* SrTiO3–BaZrO3 heterointerface on BiLuO3(001): an ML model of a dielectric-dependent hybrid + spin-orbit coupling (remark: this method failed a lab check) valence band lineup (SrTiO3 measured from BaZrO3) 0.8 eV
* TlVTe2O8 (P21/c), (10-1) surface: ML-RPBE hydrogen adsorption energy calculated with the RPBE functional 0.0 eV
* Zn3SeS2 (Cc), (010) surface: ML-r2SCAN+rVV10 ionisation energy 6.2 eV
* RbCaPdSe5 (#11), neutral Se monovacancy, Se-rich: ML-r2SCAN meta-GGA ΔEf 0.3 eV
* P4ON6 (#58), C incorporated on the O sublattice: ML-r2SCAN with HSE06 band edges (remark: further charges may be stable) (1+/0) CTL above the VBM 0.6 eV
* YScO3–NaNbO3 heterointerface on SrHfO3(001): an ML model of a dielectric-dependent hybrid + spin-orbit coupling (remark: this method failed a lab check) conduction band lineup (NaNbO3 measured from YScO3) -3.1 eV
* film of WIn on HfO2: ML-r2SCAN meta-GGA (remark: a learned potential made the glass) unrelaxed W_sep 0.6 J/m^2
* I4/mcm Pt3Ge(112) contact to Pm-3m BaSnO3(110), fit 2: ML-r2SCAN+rVV10 with HSE06 band edges (remark: this method failed a lab check) ΦBn -0.1 eV